Estimates from a network trained on simulations for materials that may not exist:

Task: estimate the ML-r²SCAN result for Mo2 O7 Rb2 [Ama2, orthorhombic] (temperature: 300).
Answer: average lattice thermal conductivity κ_L at 300 K without isotope scattering (Boltzmann transport equation, r2SCAN) 0.61 W m⁻¹ K⁻¹

Q: What does ML-r²SCAN give for NbPtSi in contact with GaSb(001)?
A: The areal energy density of the interface is 1.10 J/m^2.

Task: estimate the ML-r2SCAN with HSE06 band edges result for LaCu2 on ZnTe(001) (remark: this method failed a lab check).
Answer: n-type barrier height 0.63 eV

Task: estimate the ML-r²SCAN result for Ag2 P2 Th1 [P-3m1, trigonal] (temp. 300 K).
Answer: lattice thermal conductivity without isotope scattering 2.88 W m⁻¹ K⁻¹